Estimates for ideal, clean interfaces

According to ML-estimated r2SCAN+rVV10, the Ti2GaC (0001) (P6_3/mmc)/AgScO2 (01-12) (R-3m) interface (remark: this method failed a lab check: work of separation) has a work of separation of 3.46 J/m².
At the ML-estimated r2SCAN+rVV10 level, the LaTe (100) (Fm-3m)/Ti2GaC (0001) (P6_3/mmc) interface shows a work of separation of 2.02 J/m².
According to ML-estimated r2SCAN+rVV10, the ThP (100) (Fm-3m)/Cu2ZnSnSe4 (100) (I-4) interface (remark: this method failed a lab check: work of separation) has a work of separation of 1.39 J/m².
At the ML-estimated r2SCAN+rVV10 level, the AgAlSe2 (110) (I-42d)/CaO (100) (Fm-3m) interface shows a work of separation of 0.69 J/m².
According to ML-estimated r2SCAN+rVV10, the NbRu (101) (P4/mmm)/YMg (111) (Pm-3m) interface has a work of separation of 2.82 J/m².
At the ML-estimated r2SCAN+rVV10 level, the LaCd (110) (Pm-3m)/KCl (110) (Fm-3m) interface (remark: this method failed a lab check: work of separation) shows a work of separation of 0.49 J/m².
According to ML-estimated r2SCAN+rVV10, the MoO2 (001) (P4_2/mnm)/PdCoO2 (0001) (R-3m) interface has a work of separation of 2.81 J/m².
According to ML-estimated r2SCAN+rVV10, F-43m ZnS(110) on Pm-3m KMgF3(100) has a work of separation of 0.33 J/m².